Values estimated by a neural network for possibly hypothetical materials (not calculations)

MgCd2Se3 (Imm2, No. 44) | ML-r²SCAN+rVV10 | formation energy: -1.0 eV atom⁻¹